Surrogate-model predictions

Crystal & Method & W$_{sep}$ [J/m2] \\
\hline
Rh(110) (Fm-3m) deposited on ZrSi$_2$(021) (Cmcm) & ML-estimated r2SCAN+rVV10 & 4.81 \\
K$_2$Se$_3$(110) (Cmc2$_1$) deposited on Sr$_3$GaN$_3$(0001) (P6$_3$/m) & ML-estimated r2SCAN+rVV10 & 0.7 \\